Calculated results with some random noise added

wurtzite GaN, C on Ga's site next to interstitial H by approximate HSE06 => binding energy of the complex formed via C_Ga(+1) + H_i(+1) → C_Ga–H_i(+2) 1.74 eV
α-Al2O3, complex of Mg replacing an Al atom and a vacancy on the Al site by approximate HSE06 (remark: Mg_Al–v_Al can rearrange into a lower defect; v_Al can rearrange into a lower defect) => binding energy of the complex formed via Mg_Al(-1) + v_Al(0) → Mg_Al–v_Al(-1) 0.6 eV
silicon, As_Si-Ge_Si complex by approximate HSE06 => neutral binding energy -0.03 eV
monoclinic HfO2 (space group P21/c), one C atom in place of a host O atom immediately neighbouring a single Nb atom replacing Hf by approximate HSE06 => binding energy (attraction positive) for C_O(+2) + Nb_Hf(+1) → C_O–Nb_Hf(+3) 0.8 eV
wurtzite AlN, titanium replacing an aluminum atom next to interstitial hydrogen by approximate HSE06 => defect-pair binding energy for Ti_Al(+1) + H_i(+1) → Ti_Al–H_i(+2) -0.85 eV
3C-SiC, nearest-neighbor pair of the Si vacancy and B at a C site by approximate HSE06 (remark: B_C–v_Si(0) can rearrange into a lower defect; v_Si can rearrange into a lower defect) => reaction energy gain for B_C(0) + v_Si(0) → B_C–v_Si(0) 1.81 eV
zinc-blende GaAs, Be_Ga-V_As pair by approximate HSE06 (remark: the host may rearrange around Be_Ga–v_As(-2); v_As can rearrange into a lower defect) => energy released by the reaction Be_Ga(-1) + v_As(-1) → Be_Ga–v_As(-2) -0.97 eV